Learned estimates of DFT results (not first-principles results).

Compound; Symmetry; System; Method; Remark; Result
Si–Al–Hf–O–N glass (15.2 at.% Si, 14.4 at.% Al, 10.4 at.% Hf, 34.8 at.% O and 25.2 at.% N); -; -; ML-r²SCAN+rVV10; a learned potential made the glass; formation energy per atom -2.38 eV atom⁻¹
VSe2 (vanadium(IV) selenide); C2/m; (111) surface plane; ML-r²SCAN+rVV10; -; E_vac − E_F 5.48 eV
SrHg3Si4O12; P63/mcm; -; ML-HSE06; -; estimated bandgap 3.22 eV
Bi–O–N glass (43.7 at.% Bi, 37.7 at.% O and 18.6 at.% N); -; -; ML-r²SCAN+rVV10; a learned potential made the glass; E 42.9 GPa
C11H10ClNO3; P21; -; ML-r²SCAN+rVV10; -; bulk modulus B 13.4 GPa
MgCoFeIr; F-43m; -; ML-r2SCAN; -; intraband plasma frequency 5.02 eV
Zr4Cr4Si7; I4/mmm; -; ML-r2SCAN; -; rigidity modulus 108 GPa
R-3m Ba3As2O8(01-12) grown on I-42d AgAlTe2(101); -; -; ML-r²SCAN+rVV10 with HSE06 band edges; -; VBM of Ba3As2O8 relative to AgAlTe2 -3.06 eV
BaBeSi; P63/mmc; migration of the Be vacancy, path: the easiest; ML-r²SCAN on a learned potential's paths; -; diffusion energy barrier 1.67 eV
amorphous SiO2/HfO2 with a mixed-oxide dipole layer (75% Cs, 25% Sr); -; -; ML-r2SCAN; "a learned potential made the glass; this method failed a lab check; the HfO2 is largely crystalline"; ΔV_T -2.056 V
BaSi3O4; P-62c; Zr substituting for Si; ML-r²SCAN with HSE06 band edges; further charges may be stable; trap level E_t − E_v (+1/0) 0.85 eV
MgSTe (Te fraction 0.0625)/In0.1875Al0.5625Ga0.25As heterojunction (substrate: GaAs(110)); -; -; ML-HSE06 + SOC; this method failed a lab check; VBM of MgS0.9375Te0.0625 relative to In0.1875Al0.5625Ga0.25As -1.74 eV
P63mc InN(11-20) grown on I-42d MgSiAs2(001); -; -; ML-r²SCAN+rVV10 with HSE06 band edges; -; VBM of InN relative to MgSiAs2 -0.76 eV
Sr3CrTa2O9; P-3m1; -; ML-r²SCAN+U; -; estimated bandgap 0.00 eV
Rh5Sn2Ge; Pbam; -; ML-r2SCAN; -; intraband plasma frequency 2.35 eV
MoRhSb; F-43m; -; ML-r2SCAN; -; m_e* 0.46 m_e